Machine-learning estimates for known or invented materials (not calculations):

Compound  Space group  Case  Theory  Remark  Result
Re2I3Cl3O4  P-1  -  ML-r2SCAN+rVV10  -  average electron effective mass 3 m0
amorphous Ta72La28 oxide  -  -  ML-r2SCAN+rVV10  a learned potential made the glass  modulus of elasticity 86 GPa
Co(0001)/NaTaO3(010)  -  -  ML-r2SCAN+rVV10 with HSE06 band edges  -  electron injection barrier 0.4 eV
AlGaSe3TeZn  P1  -  ML-r2SCAN+rVV10  -  shear elastic modulus 26 GPa
LaxY1−xScO3 (x = 0.5)/BiGaO3 heterostructure, (001) orientation, at the in-plane lattice constant of LaGaO3  -  -  an ML model of a dielectric-dependent hybrid + SOC  this method failed a lab check  conduction band offset ΔEc (positive if lower in La0.5Y0.5ScO3) -2.1 eV
Au(001)/MgTiO3(0001)  -  -  ML-r2SCAN+rVV10  this method failed a lab check  work of separation 0.8 J/m^2
PtTe/1L PtSe2 junction  -  -  ML-r2SCAN+rVV10 with HSE06 band edges  this method failed a lab check  electron injection barrier 0.8 eV
Pt(001) on InTaO4(010) (wolframite structure)  -  -  ML-r2SCAN+rVV10 with HSE06 band edges  -  electron injection barrier 2.3 eV
body-centered cubic W  -  dilute limit of Mo doping  ML-DFT-r2SCAN  -  heat of solution ΔH_sol from the pure element -0.1 eV
amorphous Ga10Ge31Si15Se44 (at.%)  -  -  ML-DFT-HSE06  a learned potential made the glass  predicted Eg (without band tails) 1.9 eV
InMg5Sb4  P-3m1  (10-11) surface  ML-DFT-r2SCAN  -  E_vac − EF 4.1 eV
PtSi4Y2Zn3  P4/mmm  -  ML-DFT-r2SCAN  -  plasma energy 3.9 eV
SnSe(010) [Cmcm] on FeSe2(101)  -  -  ML-r2SCAN+rVV10 with HSE06 band edges  -  valence band offset ΔEv (positive if lower in FeSe2) 0.6 eV
AlCuTe2  Pm  (102) surface, from the bulk band edges  ML-DFT-HSE06  -  ionization potential 5.2 eV
1T-TaSe2/1L BiOI junction  -  -  ML-r2SCAN+rVV10 with HSE06 band edges  this method failed a lab check  electron injection barrier 0.2 eV
amorphous P23B40Hf32Al5  -  -  ML-DFT-r2SCAN  a learned potential made the glass  per-atom formation energy -0.6 eV per atom